monoclinic Ca2Ge3O8 (space group C2/m, #12), nitrogen replacing germanium / ML-HSE06 (remark: further charges may be stable) / transition level above valence band (0/-1) 2.77 eV
monoclinic GaSr2GeN (space group P21/m, #11), lithium replacing strontium / ML-DD-RSH-CAM (remark: further charges may be stable) / transition level above valence band (0/-1) 0.00 eV
AgIn2AsS2 (space group I-4m2), Mg on In's site / ML-HSE06 (remark: further charges may be stable) / transition level above valence band (0/-1) 0.07 eV
cubic BeCd3Se4 (space group P-43m, #215), vacancy on the selenium sublattice / ML-HSE06 (remark: further charges may be stable) / transition level above valence band (0/-1) 2.26 eV
rhombohedral Al4CdAs4Se (space group R3m, #160), yttrium replacing arsenic / ML-DD-RSH-CAM (remark: further charges may be stable) / transition level above valence band (0/-1) 1.67 eV
orthorhombic V16TeSe15 (space group Fmm2, #42), antimony replacing tellurium / ML-r²SCAN+rVV10 with HSE06 band edges (remark: further charges may be stable) / transition level above valence band (0/-1) 0.59 eV
triclinic Na4GeO4 (space group P-1, #2), nickel replacing germanium / ML-HSE06 (remark: further charges may be stable) / transition level above valence band (0/-1) 2.05 eV
orthorhombic CoYCsS3 (space group Cmcm, #63), sulfur antisite on the cobalt site / ML-r²SCAN+rVV10 with HSE06 band edges (remark: further charges may be stable) / transition level above valence band (0/-1) 1.34 eV